# Values estimated by a neural network for possibly hypothetical materials (not calculations)

Within ML-r2SCAN+U and HSE06, MgCaP₂O₇ (No. 2) is found to have a static dielectric constant of 8.1.
NaIrF₅ (No. 15) was studied in ML-r2SCAN, where its static dielectric constant equals 4.73.
Within ML-r2SCAN+U and HSE06, AlNb2VO6 (Cmcm) is found to have a static dielectric constant of 12.1.
Within ML-PBEsol+U, MgIO4 (P2/c) is found to have a static dielectric constant of 13.3.
BaSi₂O₅ (No. 5) was studied in ML-HSE06, where its static dielectric constant equals 8.4.
Within ML-r2SCAN, Ba₂ScO₃Br (No. 129) is found to have a static dielectric constant of 17.2.
Within ML-r2SCAN, ordered K₁.₂Na₁.₈TlF₆ (No. 81) is found to have a static dielectric constant of 8.5.
Within ML-HSE06+D3, Tm3Rh5Se12 (Ia-3d) is found to have a static dielectric constant of 19.6.
Within ML-HSE06, Pb3Ge2O8 (C2) is found to have a static dielectric constant of 21.2.
Within ML-r2SCANh, Sr₅ThNb₂O₁₂ (No. 6) is found to have a static dielectric constant of 27.4.
CaSO4 (P21/c) was studied in ML-r2SCAN, where its static dielectric constant equals 8.9.
Nd₃Ga₅VO₁₄ (No. 143) was studied in ML-r2SCAN, where its static dielectric constant equals 26.2.
Si₃Hg₃P₂N₄ (No. 11) was studied in ML-HSEsol, where its static dielectric constant equals 13.6.
Within ML-r2SCAN, AgCd₂AlO₄ (No. 121) is found to have a static dielectric constant of 11.7.
AsP3C3S (R3) was studied in ML-HSEsol, where its static dielectric constant equals 8.2.
Within ML-r2SCAN, Sr₂NI (No. 194) is found to have a static dielectric constant of 13.7.
Within ML-r2SCAN+U and HSE06, VO(SO₄) (No. 14) is found to have a static dielectric constant of 7.6.
Ca₃Al₂As₄ (No. 15) was studied in ML-r2SCANh, where its static dielectric constant equals 16.8.
Sr5W5S8O12 (P321) was studied in ML-r2SCAN0, where its static dielectric constant equals 10.5.
Within ML-r2SCAN and r2SCAN+rVV10, Ba₂Cu₂UTe₅ (No. 12) is found to have a static dielectric constant of 15.9.
Within ML-r2SCAN and r2SCAN+rVV10, Li₈BeCd₂Cl₁₄ (No. 140) is found to have a static dielectric constant of 11.1.
FeGa₁₅Si₁₆O₄₈ (No. 157) was studied in ML-r2SCANh, where its static dielectric constant equals 7.8.
Within ML-r2SCAN and r2SCAN+rVV10, KAuPuS₃ (No. 63) is found to have a static dielectric constant of 15.3.
Within ML-r2SCAN, CaZn₁₅S₁₆ (No. 156) is found to have a static dielectric constant of 8.6.